Surrogate-model predictions

* Al2O3 (C2/m), +1 state of interstitial W, θ-phase: ML-predicted HSE06 diffusion barrier 1.08 eV